Surrogate-model predictions for materials that may not exist:

Al(001)/SnO₂(100) by ML-r2SCAN+rVV10 with HSE06 band edges -> n-type Schottky barrier -0.67 eV
triclinic GaV₂NbLa₂O₁₂ (P1̄) by ML-DFT-r2SCAN -> clamped-ion permittivity ε_∞ computed with the r2SCAN functional 4.33